## film of hexagonal InGaO3(11-20) on cubic InSb(110)
ML-r2SCAN+rVV10 with HSE06 band edges results
E_v(InGaO3) - E_v(InSb): -2.91 eV

## (La,Gd)O_x-inserted amorphous SiO2/HfO2 (inserted cations: 75% La, 25% Gd)
ML-r2SCAN results
remark: a learned potential made the glass; this method failed a lab check; the HfO2 is largely crystalline
ΔV_th: -0.608 V

## amorphous 40.8Al2O3-25.8B2O3-33.3WO3 (mol%)
ML-r2SCAN+rVV10 results
remark: a learned potential made the glass
ΔE_f: -2.71 eV per atom

## NaTbSe2 [R-3m, rhombohedral], Se_Tb, defect formation energy minimized over growth conditions
ML-r2SCAN+rVV10 with HSE06 band edges results
remark: further charges may be stable
defect formation energy with E_F halfway between the VBM and CBM: 1.87 eV